Neural-network predictions for materials that may not exist (not simulated directly)

[ML-r2SCAN] La2Mg2As2O (I4/mmm, #139): E_f = -1.73 eV per atom
[ML-HSE06] Hf2Cu2TcO8 (Cmmm, #65): E_f = -2.17 eV per atom